# Values estimated by a neural network for real and hypothetical materials (not calculations)

formula  space group  method  remark  result
melt-quenched amorphous Fe-Ni-B (43 at.% Ni and 11 at.% B, balance Fe)  -  ML-r²SCAN  a learned potential made the glass  density 8.04 g/cm³
TaF2Ir  Cmcm, #63  ML-r²SCAN  -  estimated band gap 0.00 eV